Estimates, from a fitted model

# ML-estimated band gap [eV]; ML-estimated heat of formation [eV/atom]
ScTlSe₂O₆, 4.48 -1.71
Y0.998TaCo0.002O4, 5.00 -3.58
AgAl0.7Ga0.3SeS (Cc), 2.65 -0.74
La0.15Nd0.85ScO3, 5.59 -3.88
Li₀.₁₁Ni₀.₈₉O (No. 225), 3.79 -1.34
Nd₀.₆₉Yb₀.₃₁VS₄, 1.25 -1.43
SrNa2SiSe4, 3.34 -1.36
Si₂H₆Se₀.₀₁S₀.₉₉, 5.41 -0.10
Zn₂SO₄, 4.75 -1.66
NaMn₂TlCl₂O₃, 1.99 -1.74
La₂O₂(CN₂) (No. 164), 4.36 -2.32
In₅Ge(PbS₃)₄, 1.88 -0.61
SrAs₂MoO₇, 3.08 -2.05
Mn₀.₆Fe₀.₄O, 2.71 -1.77
LaTeBr, 1.93 -2.01
Ca₂.₄₃Sr₀.₅₇N₂, 1.96 -0.89